ML estimates (not simulated directly).

According to ML-r²SCAN+rVV10, Br9Cs2W3 [C2/m] has a CBM effective mass of 9.1 m_e.

At the ML-r²SCAN+rVV10 level, AuFr6H5 [C2/m] shows a CBM effective mass of 0.49 m_e.

According to ML-r²SCAN+rVV10, Na2Se3Sn2 [P2_1/c] has a CBM effective mass of 0.44 m_e.

According to ML-DFT (r2SCAN), BiLa3Na4S8 [R-3m] has a CBM effective mass of 0.76 m_e.

According to ML-DFT (r2SCAN), AlCr4LiS8 [F-43m] has a CBM effective mass of 0.63 m_e.

According to ML-r²SCAN+rVV10, C15H8ClFO2 [P-1] has a CBM effective mass of 6.3 m_e.

According to ML-DFT (r2SCAN), GdNaO8W2 [I-4m2] has a CBM effective mass of 1.36 m_e.

According to ML-DFT (r2SCAN), Ce5K4O12 [P-1] has a CBM effective mass of 48 m_e.

At the ML-DFT (r2SCAN) level, KO4SrTa [I4mm] shows a CBM effective mass of 0.50 m_e.

At the ML-r²SCAN+rVV10 level, Ac2K3S9Te2Y [C2/m] shows a CBM effective mass of 0.46 m_e.

At the ML-r²SCAN+rVV10 level, Hg3GeTe2F6 [P-3m1] shows a CBM effective mass of 0.53 m_e.

At the ML-r²SCAN+rVV10 level, ordered YSBr0.5Cl0.5 [Pmm2] shows a CBM effective mass of 0.94 m_e.